# Learned estimates of DFT results (not calculations)

orthorhombic Zr₄Mn₃Fe₃Rh₂ [Amm2, #38] was studied in ML-r²SCAN, where its energy of cohesion equals 5.1 eV atom⁻¹. Within ML-r²SCAN, CaYNi [P4/nmm] is found to have an energy of cohesion of 3.8 eV atom⁻¹. monoclinic Cs₂KPd₆Pb₆ [C2/m, #12] was studied in ML-r²SCAN, where its energy of cohesion equals 3.2 eV atom⁻¹. Within ML-r²SCAN, orthorhombic CoInGa [Pnma, #62] is found to have an energy of cohesion of 3.3 eV atom⁻¹. VRu4Si3 [P-3] was studied in ML-r²SCAN, where its energy of cohesion equals 6.1 eV atom⁻¹. Within ML-r2SCAN+rVV10, Y2SSe2 [Pnma] is found to have an energy of cohesion of 5.7 eV atom⁻¹. tetragonal La₄InPbS₂ [P4̄2m, #111] was studied in ML-r2SCAN+rVV10, where its energy of cohesion equals 5.1 eV atom⁻¹. Ti5Mn4 [P-3m1] was studied in ML-r²SCAN, where its energy of cohesion equals 4.1 eV atom⁻¹. Within ML-r2SCAN+rVV10, tetragonal Ca₄ScIn₄ [P4₂/nmc, #137] is found to have an energy of cohesion of 3.1 eV atom⁻¹. monoclinic AuCrSnTe₅ [Pm, #6] was studied in ML-r2SCAN+rVV10, where its energy of cohesion equals 3.2 eV atom⁻¹. Within ML-r2SCAN+rVV10, Zn3Cu2Ni [I4mm] is found to have an energy of cohesion of 3.1 eV atom⁻¹. orthorhombic Sc₂Fe₂Al [Immm, #71] was studied in ML-r²SCAN, where its energy of cohesion equals 4.4 eV atom⁻¹. monoclinic YZr₅N₄ [C2/m, #12] was studied in ML-r²SCAN, where its energy of cohesion equals 6.7 eV atom⁻¹. CaYCuTe3 [P21/m] was studied in ML-r2SCAN+rVV10, where its energy of cohesion equals 4.4 eV atom⁻¹. Within ML-r2SCAN+rVV10, orthorhombic AlSI [Pca2₁, #29] is found to have an energy of cohesion of 3.8 eV atom⁻¹. Within ML-r²SCAN, CaMg7Si14Pd5Pt35 [I4mm] is found to have an energy of cohesion of 5.6 eV atom⁻¹.